# Learned estimates of DFT results for real and hypothetical materials

ML-r²SCAN+rVV10 predicts that BiCuTiO4 (space group C2/c) has a bulk modulus K of 87 GPa.
ML-r2SCAN predicts that AgCaBaF$_7$ (space group P2$_1$/c, no. 14) has a bulk modulus K of 52 GPa.
ML-r2SCAN predicts that Zn$_8$Ni$_4$Sr (space group I4/mmm, no. 139) has a bulk modulus K of 106 GPa.
ML-r2SCAN gives Mg$_2$Rb$_3$Cl$_7$ (space group I4/mmm, no. 139) a bulk modulus K of 27 GPa.